ML estimates for materials that may not exist

Ag$_{3}$AuZn$_{2}$ (C2/m, #12) by ML-r2SCAN => Im(ε) at 633 nm 6.8
BiMoPb$_{10}$O$_{11}$ (Pmmn, #59) by ML-r²SCAN+rVV10 => Im(ε) at 633 nm 3.6
Sr$_{4}$Ir$_{2}$Zn$_{3}$ (C2/m, #12) by ML-r2SCAN => Im(ε) at 633 nm 11.5
La$_{3}$Sc$_{2}$Zn (Cmmm, #65) by ML-r2SCAN => Im(ε) at 633 nm 20.9
Sc$_{3}$Ni$_{2}$PtIn$_{3}$ (P$\bar{6}$2m, #189) by ML-r2SCAN => Im(ε) at 633 nm 25.1
Sr$_{2}$CoC (I$\bar{4}$2d, #122) by ML-r2SCAN => Im(ε) at 633 nm 8.6
CaIrAl2 (P4/mmm) by ML-r2SCAN => Im(ε) at 633 nm 11.6
Ca$_{2}$Zr$_{6}$Zn$_{3}$Ge$_{10}$Au$_{4}$ (P$\bar{4}$m2, #115) by ML-r2SCAN => Im(ε) at 633 nm 21.9
Ca$_{2}$ScAg$_{4}$Ge$_{3}$ (I4/mmm, #139) by ML-r2SCAN => Im(ε) at 633 nm 13.9
YMo4Au (P4/mmm) by ML-r2SCAN => Im(ε) at 633 nm 31.8
La$_{2}$Cu$_{3}$ZnGa$_{4}$ (P$\bar{4}$m2, #115) by ML-r2SCAN => Im(ε) at 633 nm 16.4
Au$_{4}$BiSb (F$\bar{4}$3m, #216) by ML-r2SCAN => Im(ε) at 633 nm 23.0
Cu4Zn3Ga2 (R-3m) by ML-r2SCAN => Im(ε) at 633 nm 14.2
Sr$_{3}$In$_{2}$Co$_{2}$ (C2/m, #12) by ML-r2SCAN => Im(ε) at 633 nm 14.7
Ca$_{4}$MgGa$_{3}$N$_{6}$ (Im$\bar{3}$m, #229) by ML-r2SCAN => Im(ε) at 633 nm 0.3
Ag$_{3}$Zn$_{2}$ (Fdd2, #43) by ML-r2SCAN => Im(ε) at 633 nm 21.0
La$_{2}$Au$_{3}$InGa$_{4}$ (P$\bar{4}$m2, #115) by ML-r2SCAN => Im(ε) at 633 nm 20.8
Ca$_{12}$MgAl$_{7}$Si$_{2}$Pd$_{14}$ (C2/m, #12) by ML-r2SCAN => Im(ε) at 633 nm 10.9
Ga$_{3}$PdO (Pm$\bar{3}$m, #221) by ML-r2SCAN => Im(ε) at 633 nm 18.3
Hf2CrAl3 (R-3m) by ML-r2SCAN => Im(ε) at 633 nm 23.0
La4MgAg (P4/mmm) by ML-r2SCAN => Im(ε) at 633 nm 20.6
LaZrTiCo$_{6}$Pd$_{12}$ (Fm$\bar{3}$m, #225) by ML-r2SCAN => Im(ε) at 633 nm 25.4
Sn$_{8}$Po (I4/mmm, #139) by ML-r2SCAN => Im(ε) at 633 nm 25.2
Mg$_{3}$IrAl$_{3}$Si$_{2}$ (P$\bar{6}$2m, #189) by ML-r2SCAN => Im(ε) at 633 nm 20.9